Neural-network predictions for materials that may not exist (not calculations).

Formula & Space group & Case & Functional & Remark & Result \\
\hline
LaScC2 & P21/c & - & ML-r2SCAN+rVV10 & - & E_form -0.39 eV atom⁻¹ \\
orthorhombic Be₃LaBa₂O₇ & Pmmm & - & ML-r²SCAN & - & E_form -2.96 eV atom⁻¹ \\
melt-quenched amorphous Hf₁₃.₇Sn₁₀Zn₈.₁Ga₅.₂O₆₃.₁ & - & - & ML-r²SCAN & a learned potential made the glass & static k value 15.9 \\
hexagonal Nb₄SrO₁₁ & P6₃22 & temperature: 300 K & ML-r2SCAN+U & - & phonon thermal conductivity of the isotopically pure crystal 1.78 W/m-K \\
nickel(111)/calcium titanate (001) interface & - & - & ML-r2SCAN+rVV10 with HSE06 band edges & - & Ec − EF at the interface 0.29 eV \\
BaZn3Se4 & P-43m & Se migration by the interstitial mechanism, path: the easiest & ML-HSE06 on a learned potential's paths & - & migration barrier 0.43 eV \\
amorphous Si18Ge27Te55 & - & - & ML-r2SCAN+rVV10 & a learned potential made the glass & per-atom formation energy 0.06 eV atom⁻¹ \\
rhombohedral SnIn₂BaO₆ & R3 & interstitial Ba diffusion, ion charge: 2, path: the easiest & ML-r2SCAN on a learned potential's paths & - & migration barrier 0.78 eV \\
InGaAs₂(100) [zincblende (110)]/strontium titanate (110) interface & - & - & ML-r2SCAN+rVV10 & this method failed a lab check & ideal work of separation 1.01 J m⁻² \\
Co with S in solid solution (400 K) & - & - & ML-r²SCAN & - & free energy of grain boundary segregation -1.11 eV \\
(100) tetragonal magnesium antimonate surface & P4₂/mnm & from the bulk band edges & ML-r2SCAN+U & - & ionisation energy 8.75 eV \\
melt-quenched amorphous Si₂₇.₅Al₁₂.₉O₂₉.₈N₂₉.₈ & - & - & ML-r2SCAN with HSE06's shift & a learned potential made the glass; this method failed a lab check & estimated Eg (Tauc) 5.16 eV \\